We used a machine-learned model to estimate what the named method would give for every value below; these are not calculations or measurements. Some random noise has been added.

ML-estimated hybrid DFT (HSE06) defect-pair binding energy (all species neutral, positive for attraction) for the first-neighbour pair formed by a single Pt adatom and Mg substituting for W in monolayer WSe₂: 2.4 eV.
With exchange and correlation described by ML-estimated hybrid DFT (HSE06), the pair binding energy (positive if bound) for neutral pair from neutral constituents for Y on Si's site next to interstitial Ta in zinc-blende SiGe (F-43m, an ordered alloy) is about 2.38 eV.
The ML-estimated DFT (r2SCAN) dopant segregation energy for one Cu atom in an interstitial position at the a-AlO₁.₂₉N₀.₁₄/Si (001) interface (remark: an idealized interface; a learned potential made the glass) is -0.1 eV.
When the S monovacancy in monolayer MoS₂ after capturing an extra Li atom on the monolayer is treated with ML-estimated hybrid DFT (HSE06), the complex binding energy (sum of the two neutral formation energies minus that of the neutral pair) is 1.7 eV.
